Surrogate-model predictions

[ML-predicted HSE06] diamond cubic Si (Fd-3m), Pd on Si's site next to interstitial N (remark: shallow levels aren't counted): transition level ε(0/1−) measured from the VBM = 0.75 eV
[surrogate HSE06] 4H-CSi, C monovacancy complexed with interstitial F (remark: shallow levels aren't counted): transition level ε(2+/1+) measured from the VBM = 0.5 eV
[ML-estimated HSE06] cubic BAs (F-43m), N on As's site next to interstitial Na (remark: shallow levels aren't counted): transition level ε(1+/0) measured down from the CBM = 0.93 eV
[ML-predicted HSE06] zincblende GeSi, Sn-on-Ge substitution complexed with a Ge monovacancy, modeled as an ordered alloy (remark: shallow levels aren't counted): transition level ε(1−/2−) measured from the VBM = 0.72 eV
[ML-predicted HSE06] β-N4Si3, Sn-on-Si substitution complexed with a Si monovacancy: complex binding energy (Sn_Si× + V_Si′′′ ⇌ (Sn_Si–V_Si)′′′, positive means attraction) = 0.56 eV
[ML-estimated HSE06] OZn (P63mc), diffusion of interstitial Al, wurtzite, +1 charge state: migration barrier = 1.1 eV
[ML-predicted HSE06] cubic CaF2, Br-on-F substitution complexed with a Ga-on-Ca substitution: complex binding energy (neutral defects, positive means attraction) = 1.1 eV
[ML-predicted HSE06] AlAs (F-43m), diffusion of interstitial Sn, zinc-blende, +1 charge state: migration barrier = 1.33 eV
[surrogate HSE06] cubic Sc2O3 (Ia-3), vacancy of Sc next to a vacancy of Sc: complex binding energy (V_Sc′′′ + V_Sc′′′ ⇌ (V_Sc–V_Sc)′′′′′′, positive means attraction) = -1.78 eV
[estimated HSE06] rhombohedral AlLaO3 (R-3c), Ba-on-Al substitution complexed with a C-on-Al substitution (remark: shallow levels aren't counted): transition level ε(1+/0) measured from the VBM = 1.4 eV
[ML-predicted HSE06] HfO4Zr (Pc), Y-on-Zr substitution complexed with a Zn-on-Hf substitution, modeled as an ordered alloy: complex binding energy (neutral defects, positive means attraction) = 0.89 eV
[surrogate HSE06] antiferrodistortive O3SrTi, Al-on-Ti substitution complexed with interstitial Fe: complex binding energy (Al_Ti× + Fe_i••• ⇌ (Al_Ti–Fe_i)•••, positive means attraction) = 0.68 eV